# A fitted model's guesses for possibly hypothetical materials

Formula	Symmetry	Case	Functional	Remark	Result
Au5MgY4	P4/mmm	(114) surface plane	ML-DFT-r2SCAN	-	vacuum work function 3.37 eV
Se73Ge23Sn4 glass	-	-	ML-r²SCAN+rVV10	a learned potential made the glass	tensile modulus 14.0 GPa
cubic barium zirconate (100)/monoclinic ditellurium pentoxide (100) heterointerface	-	-	ML-r²SCAN+rVV10 with HSE06 band edges	-	VBO (BaZrO3 relative to Te2O5) 1.16 eV
CdZn7Ge8P16	P1	(1-10) surface plane	ML-DFT-r2SCAN	-	E_vac − E_VBM 5.44 eV